Estimates, from a fitted model

Columns: ML-estimated index of refraction; ML-estimated melting point [kelvin]; ML-estimated energy gap [electron volts]; ML-estimated modulus of rigidity [GPa]
Gd2AgNO6: 2.04 1307 3.0 36
K$_{2}$Cu$_{0.95}$Zn$_{0.05}$Br$_{4}$Ag$_{4}$O$_{2}$: 2.01 732 2.0 7.8
Na$_{2}$MnW$_{2}$O$_{8}$: 1.98 1217 2.7 36
PrBSO6: 1.73 1347 6.8 45
K2CsInMo3O12: 1.74 1157 3.8 16
Rh2MoS6: 4.02 1434 1.2 57
SrMgSi$_{2}$O$_{6}$: 1.67 1678 7.6 67
(PH4)2SnBr6: 1.90 366 3.2 4.9
Mo$_{2}$Cr$_{7}$Ba$_{3}$O$_{24}$: 2.25 1401 1.5 35
YbNa$_{2}$NO$_{5}$: 1.61 1049 3.4 25
AlSrAgF$_{6}$: 1.44 1054 5.8 25
Zn(NO3)2: 1.63 555 4.5 11
Hg$_{3}$As$_{2}$Se$_{8}$: 3.17 738 1.6 13
AsI$_{5}$: 2.98 385 1.6 5.2
Ca1.99Na0.01Mg0.01Al0.01SiO4: 1.69 2161 6.8 55
In$_{2}$BaTe$_{4}$: 2.84 1159 1.5 14
Co$_{2}$Ca$_{3}$Ge$_{3}$O$_{12}$: 1.93 1840 2.9 80
KBaF3: 1.41 1324 10.0 19
Rb2TiBi2O6: 2.05 1141 3.2 22
Na2Mg2Te3O12: 1.80 1406 3.8 58
SrMgC$_{2}$O$_{6}$: 1.63 1340 6.8 40
AlGeNaO4: 1.57 1458 5.8 29
N$_{2}$H$_{8}$SeF$_{6}$: 1.48 321 4.6 7.0
FeMgK$_{2}$F$_{7}$: 1.44 1176 4.2 34
K3LiMo2O8 (P-3m1): 1.67 1070 4.6 14
Al$_{0.5}$Sc$_{0.5}$Cl$_{3}$: 1.76 685 5.2 11
Sr$_{2}$Rb$_{2}$S$_{3}$O$_{12}$: 1.56 1134 7.4 19
Sr$_{4}$As$_{2}$O$_{7}$: 1.83 1585 3.9 34
Ca$_{2}$Fe$_{3}$Ge$_{2}$O$_{10}$Zn: 1.91 1599 2.6 43
Ca$_{0.0018}$Mg$_{0.005}$Mn$_{0.018}$Fe$_{0.975}$Cu$_{0.0002}$CO$_{3}$: 1.83 1209 3.4 45
CuGa$_{0.91}$In$_{0.09}$Se$_{2}$: 2.94 1284 1.6 29
Li3H6O7Br: 1.51 557 5.2 13